Mg3MoN4 [Pmn2_1], substitutional C on the N site (C_{N}) | ML-r2SCAN with HSE06 band edges (remark: further charges may be stable) | transition level above valence band (0/-1) 1.7 eV